# Predictions of a model fitted to DFT for known or invented materials

According to ML-DFT-r2SCAN, ScCr₅C₆ [C2/m] has a product of resistivity and electron mean free path along the most favourable axis of 19 ×10⁻¹⁶ Ω m².